Estimates, from a fitted model

This thesis concerns KNiCFO3 (P-6m2, hexagonal), which has an ML-estimated a-axis lattice constant of 5.28 Å.

This thesis concerns LaMnSiH (P4/nmm, tetragonal), which has an ML-estimated a-axis lattice constant of 4.19 Å.